Estimated by a model fitted to DFT

ML-r2SCAN+rVV10 run on Pd₂B (101)/polar orthorhombic ZrO₂ (210) interface (remark: this method failed a lab check: work of separation) finished: W_sep = 1.77 J m-2
ML-r2SCAN+rVV10 run on Pm-3m MgAg(110) on I4/mcm CuAl2(110) finished: W_sep = 1.98 J m-2
ML-r2SCAN+rVV10 run on MnP-type PtSi (111)/Rh (001) interface (remark: this method has passed no lab check, and failed one on pairs that react) finished: W_sep = 4.29 J m-2
ML-r2SCAN+rVV10 run on Fm-3m Al(110) on I41md TaAs(103) finished: W_sep = 1.63 J m-2
ML-r2SCAN+rVV10 run on Mo (111)/FeNi₃ (111) interface finished: W_sep = 4.47 J m-2
ML-r2SCAN+rVV10 run on PdCoO₂ (0001)/SrHg (100) interface finished: W_sep = 4.61 J m-2
ML-r2SCAN+rVV10 run on Pt₃Si (101̄)/Sc₃InN (110) interface finished: W_sep = 4 J m-2
ML-r2SCAN+rVV10 run on TiN (100)/Bi₄Se₃ (0001) interface finished: W_sep = 0.64 J m-2
ML-r2SCAN+rVV10 run on HfB₁₂ (100)/Ti₂GaC (0001) interface finished: W_sep = 5.23 J m-2
ML-r2SCAN+rVV10 run on In (101)/NbAs (001) interface finished: W_sep = 2.91 J m-2
ML-r2SCAN+rVV10 run on Fm-3m Rh(100) on I4/mmm SrO2(001) (remark: this method failed a lab check: work of separation) finished: W_sep = 2.38 J m-2
ML-r2SCAN+rVV10 run on Mg (0001)/TiAlN₂ (001) [rock salt (100)] interface finished: W_sep = 1.36 J m-2
ML-r2SCAN+rVV10 run on Im-3m Ta(110) on Pnma ZrGe(010) finished: W_sep = 3.58 J m-2
ML-r2SCAN+rVV10 run on olivine-type BeAl₂O₄ (100)/K (110) interface (remark: this method failed a lab check: a work of adhesion's change between two substrates) finished: W_sep = 1.03 J m-2
ML-r2SCAN+rVV10 run on Zr₂InN (0001)/ZnAl₂Te₄ (100) interface (remark: this method failed a lab check: work of separation) finished: W_sep = 1.78 J m-2
ML-r2SCAN+rVV10 run on P42/mnm SnO2(110) on Fddd RuAl2(111) finished: W_sep = 2.5 J m-2